# Learned estimates of DFT results (not simulated directly)

ML-r2SCAN meta-GGA run on Cr on Ge(001) finished: interfacial energy σ = 1.49 J m⁻²
ML-r2SCAN meta-GGA run on interface between TaS₂ and 4H-SiC (0001) finished: interfacial energy σ = 1.45 J m⁻²
ML-r2SCAN meta-GGA run on interface between CoSn₂ and Si (110), with segregated H finished: interfacial energy σ = 0.62 J m⁻²
ML-r2SCAN meta-GGA run on Ca5Au3 on diamond(110) finished: interfacial energy σ = 3.97 J m⁻²
ML-r2SCAN meta-GGA run on interface between Gd₃Si₅ and InGaAs₂ (110) finished: interfacial energy σ = -0.13 J m⁻²
ML-r2SCAN meta-GGA run on interface between YPb₂ and BP (001) finished: interfacial energy σ = 0.41 J m⁻²
ML-r2SCAN meta-GGA run on Pt7Cu on c-BN(110) finished: interfacial energy σ = 3.70 J m⁻²
ML-r2SCAN meta-GGA run on interface between IrGa and ZnO (0001̄) finished: interfacial energy σ = 1.01 J m⁻²
ML-r2SCAN meta-GGA run on interface between PdGa₅ and β-Ga₂O₃ (100) finished: interfacial energy σ = 1.11 J m⁻²
ML-r2SCAN meta-GGA run on interface between ScGa₃ and GaAs (100) finished: interfacial energy σ = 0.35 J m⁻²
ML-r2SCAN meta-GGA run on interface between RuAl and AlGaAs₂ (110) finished: interfacial energy σ = 1.03 J m⁻²
ML-r2SCAN meta-GGA run on interface between RhSn₂ and ZnO (0001) finished: interfacial energy σ = 1.14 J m⁻²
ML-r2SCAN meta-GGA run on interface between Fe₅Si₃ and ZnO (0001) finished: interfacial energy σ = 1.42 J m⁻²
ML-r2SCAN meta-GGA run on interface between VNi₃ and O-terminated diamond (100) finished: interfacial energy σ = -2.44 J m⁻²
ML-r2SCAN meta-GGA run on interface between HfW₂ and H-terminated diamond (100) finished: interfacial energy σ = 3.11 J m⁻²
ML-r2SCAN meta-GGA run on interface between TaPt₂ and GaAs (110) finished: interfacial energy σ = 1.10 J m⁻²
ML-r2SCAN meta-GGA run on Pd3Pb on AlGaN2(10-10) finished: interfacial energy σ = 1.80 J m⁻²
ML-r2SCAN meta-GGA run on interface between Hf₅Si₃ and Si (100), with segregated La finished: interfacial energy σ = 0.69 J m⁻²
ML-r2SCAN meta-GGA run on WIr3 on InAs(001) finished: interfacial energy σ = 1.39 J m⁻²
ML-r2SCAN meta-GGA run on Zr5Pb3 on GaAs(001) finished: interfacial energy σ = -0.45 J m⁻²
ML-r2SCAN meta-GGA run on Sc3In on Ge(001) finished: interfacial energy σ = -1.50 J m⁻²
ML-r2SCAN meta-GGA run on YRh2 on AlGaSb2(001) finished: interfacial energy σ = 0.15 J m⁻²
ML-r2SCAN meta-GGA run on interface between Pt₃Ga and GaN (0001) finished: interfacial energy σ = 0.82 J m⁻²
ML-r2SCAN meta-GGA run on interface between BePd and GaN (0001) finished: interfacial energy σ = 0.75 J m⁻²